A fitted model's guesses for known or invented materials (not first-principles results):

ML-r²SCAN+rVV10 run on ordered Hg0.4Cd0.6Se (space group C2, #5) finished: predicted VBM–CBM gap = 0.39 eV
ML-HSE06 hybrid DFT run on Gd2Cr6MoN9 (space group R-3) finished: G = 151 GPa
ML-RPBE run on (110) Mn5Pd2Sb surface (space group I4/mcm, #140) finished: DFT (RPBE) adsorption energy for S* = -1.87 eV
ML-r2SCAN meta-GGA run on (Tb,P)O_x-inserted amorphous SiO2/HfO2 (inserted cations: 75% Tb, 25% P) (remark: a learned potential made the glass; this method failed a lab check; the HfO2 is largely crystalline) finished: ΔV_th = -0.359 V
ML-r2SCAN meta-GGA run on Zr2Ta4Ti4Nb5Ru3 (space group Pm, #6) finished: unscreened plasma frequency = 3.93 eV
ML-r2SCAN meta-GGA run on amorphous germanium-tellurium-selenium (64 at.% Ge, 11 at.% Te and 25 at.% Se) (remark: a learned potential made the glass) finished: static dielectric constant = 23.9
ML-HSE06 + spin-orbit coupling run on AlGaN (Al content 93.75%)/In0.0625Al0.8125Ga0.125N heterojunction on a (10−10) Al0.375Ga0.625N substrate (remark: this method failed a lab check) finished: conduction band offset (In0.0625Al0.8125Ga0.125N relative to Al0.9375Ga0.0625N) = -0.44 eV
ML-r²SCAN+rVV10 run on a-Si33.9Zr6.4O17.9N41.8 (remark: a learned potential made the glass) finished: formation energy relative to the pure elements = -1.67 eV atom⁻¹
ML-HSE06 hybrid DFT run on (001) Al4Ga2Te3P12 surface (space group I4/m, #87), from the bulk band edges finished: ionisation energy = 5.55 eV
ML-r²SCAN with HSE06 band edges run on RbLiMoO4 (space group Cc, #9), substitutional Mg impurity at the Li site (remark: further charges may be stable) finished: (0/−) charge transition level above the VBM = 5.83 eV
ML-r²SCAN+rVV10 run on Cs3KNa2Bi2 (space group P3m1, #156) finished: hole effective mass = 2.61 m₀
ML-r²SCAN+rVV10 run on monolayer PtSe2 on Pt3Sn(111) finished: W_ad (unrelaxed) = 1.20 J/m²